Estimated by a model fitted to DFT

cubic Pd16S7(110) deposited on fluorite-type PtIn2(110) / surrogate r2SCAN+rVV10 / interface separation energy: 2.49 J/m^2
orthorhombic As2O5(100) deposited on cubic TiPtGe(100) / surrogate r2SCAN+rVV10 / interface separation energy: 2.95 J/m^2
orthorhombic Mo2C(010) deposited on cubic NiAl(111) / surrogate r2SCAN+rVV10 / interface separation energy: 4.47 J/m^2
Fm-3m Cu(110) on Fm-3m RbCl(100) / surrogate r2SCAN+rVV10 (remark: this method failed a lab check: work of separation) / interface separation energy: 0.38 J/m^2
body-centered cubic Li(110) deposited on cubic YB6(110) / surrogate r2SCAN+rVV10 / interface separation energy: 2.51 J/m^2
interface between Zn(0001) and MgTiO3(0001) / surrogate r2SCAN+rVV10 (remark: this method failed a lab check: a work of adhesion's change between two substrates) / work of interfacial separation per unit area: 0.71 J/m^2
hexagonal CdSe(11-20) deposited on B1 KI(110) / surrogate r2SCAN+rVV10 / interface separation energy: 0.25 J/m^2
rhombohedral NaTlO2(10-14) deposited on cubic CoAl2O4(110) / surrogate r2SCAN+rVV10 / interface separation energy: 1.12 J/m^2